Surrogate-model predictions for possibly hypothetical materials

Within ML-r2SCAN, SrMnCoAs2 (Cm) is found to have a K$_{0}$ of 53 GPa. the TiF$_{4}$ (116) surface (I4/mmm) was studied in ML-r2SCAN, where its ionization energy equals 10.27 eV. Within an ML model of a learned potential, amorphous Ge16Si19Se51Te14 is found to have a specific mass of 3.80 g cm⁻³. hexagonal Pd$_{2}$Si(11$\bar{2}$1) on tetragonal CuGaSe$_{2}$(110) was studied in ML-r2SCAN+rVV10 (remark: this method failed a lab check), where its work of separation (WoS) equals 1.14 J/m². CsK(ClO4)2 (P21/m) was studied in an ML model of an optimally tuned hybrid with spin-orbit coupling, where its predicted band gap E$_{g}$ equals 10.86 eV. Cs2Tl3MoPS2O14 (Cc, No. 9) was studied in ML-r2SCAN, where its effective mass of a hole (m*$_{h}$) equals 8.8 m_e. Within ML-r2SCAN, MnPdPt3 (P2/m) is found to have a predicted band gap E$_{g}$ of 0.00 eV. K11Gd3B6Au2O20 (Cc) was studied in ML-r2SCAN, where its shear modulus of elasticity equals 24.6 GPa. Ca3SiC2O9 (P213) was studied in ML-r2SCAN, where its K$_{0}$ equals 80 GPa. Cu(001)/SrO(001) was studied in ML-r2SCAN+rVV10 with HSE06 band edges, where its Schottky barrier Φ$_{n}$ equals 2.20 eV. the Au$_{2}$AgAl (001) surface (P4/mmm) was studied in ML-r2SCAN, where its surface energy equals 1.03 J/m². PdGe in contact with β-Ga$_{2}$O$_{3}$($\bar{2}$01) was studied in ML-r2SCAN, where its interface energy equals 1.44 J/m².